A machine-learned model estimated all of the following values to approximate the stated functional; they are not calculations or measurements. Some random noise has been added.

According to estimated HSE06, the neutral complex binding energy for one S atom in an interstitial position immediately neighbouring S occupying one O site in SnO2 (P42/mnm) equals 0.2 eV.
Note that the estimated r2SCAN+rVV10 work of separation after relaxation for the Rh(111)/MgO(110) (rock salt structure) junction incorporating 3.2 H atoms per square nanometre (remark: this method failed a lab check: a work of adhesion's change between two substrates) is 2.14 J/m².
Estimated r2SCAN relaxed work of separation (cost per unit area of detaching the film, with the impurity on the more favourable face) for the Ir(001)/LaAlO3(11-20) (rhombohedral perovskite structure) stack with F impurities at 2.5e14 cm⁻² between the layers (remark: not checked against measurements): 1.10 J/m2.
Using estimated HSE06, we find that the defect-pair binding energy (all species neutral, positive for attraction) for the first-neighbour pair formed by Ni on the Si sublattice and an extra Mn atom between lattice sites in SiGe (F-43m) is 2.2 eV.
The separation energy per unit area (after relaxation, impurity kept on the side that minimizes the energy) that estimated r2SCAN assigns to Au(111) on Mo-ended A15-type Mo3Si(001) with C at 3.5 atoms per nm² between them (remark: not checked against measurements) is about 1.84 J/m2.
Modelling an extra W atom between lattice sites adjacent to the P_O substitutional defect in SrTiO3 (I4/mcm) with estimated HSE06, one finds that the pair dissociation energy (energy needed to split the neutral pair into isolated neutral defects) is 3.8 eV.
Note on the Fe interstitial paired with one Pt atom in an interstitial position at nearest-neighbour distance in ZrO2 (P21/c): pair stabilization energy (energy saved by combining two neutral defects into a neutral complex) with estimated HSE06 is about 0.7 eV.
For an extra Zr atom between lattice sites where ZrGe meets SiGe(110) (remark: an idealized interface), estimated r2SCAN gives the interfacial dopant segregation energy as about -1.0 eV.
The binding energy (drop in energy from two distant neutral defects to one neutral pair) for the Au-on-Ge substitution and an interstitial Mo atom on neighbouring sites in Ge, according to estimated HSE06, is 1.8 eV.
If estimated HSE06 is used for Ge containing an extra Au atom between lattice sites attached to a complex of one vacancy and three Mg on adjoining lattice sites, the resulting trap binding energy (last interstitial only, all species neutral, positive if trapped) is about 3.43 eV.
Question: For a defect pair in Si (Fd-3m) with substitutional Mn on the Si site next to one Zr atom in an interstitial position, what is the neutral-pair binding energy (positive when the pair is more stable than its separate neutral parts) in estimated HSE06? Answer: 2.59 eV.
Applied to F at a site normally held by S next to a vacant S site in bulk 2H-MoS2, estimated HSE06 gives the neutral-pair binding energy as about 0.25 eV.
Evaluating the segregation energy per dopant atom for Ga at a site normally held by Si at the interface that Si(001) forms with PdGa (remark: an idealized interface) with estimated r2SCAN gives -1.04 eV.
For the Pt(001)/LiNbO3(11-20) (lithium niobate structure) junction incorporating 13.5 Zr atoms per square nanometre (remark: this method failed a lab check: a work of adhesion's change between two substrates), the estimated r2SCAN+rVV10 separation energy per unit area (after relaxation, impurity kept on the side that minimizes the energy) is 3.9 J/m2.
Our estimated r2SCAN estimate of the relaxed adhesion energy (work per area to split the interface, minimized over which surface keeps the impurity) for a film of W(110) on B-ended Mo2B(001) (CuAl2 structure) with a sheet density of 6.5e14 B atoms per cm² at the interface (remark: not checked against measurements) is about 4.84 J/m².
